Task: estimate the ML-r2SCAN+rVV10 result for P63/mmc MoS2(0001) on Amm2 BaTiO3(010), fit 2.
Answer: interface dipole barrier 0.15 eV